Surrogate-model predictions

monoclinic HfO2 in P21/c, P on Hf's site next to Ta on Hf's site by ML-HSE06 (remark: shallow levels aren't counted) => (-2/-3) level measured from the valence band maximum 5.12 eV